Estimates, from a fitted model

ML-estimated elastic stiffness constant C11 [GPa]
Ba3H3WF9 = 60
Yb2MgAu2 = 93
LuB2Rh2N = 330
Rb6FeO4 = 49.0
bismuth monosulfide (BiS) = 78
Mg3O12Sc2Si3 (Ia-3d) = 288
CsRbCl2 = 36.9
Si2Ru = 315
Na3SrSn6ClF16 = 43.2
Ca3CoSb2O9 = 228
Mn2.1Zn1.9 = 101
Ba3V0.9Hf0.1O4.8 = 109
Fe0.95In0.05Mn1.9O4 = 228
Ta0.8865Hf0.0985S2 = 177
HfC0.9Si0.1 = 457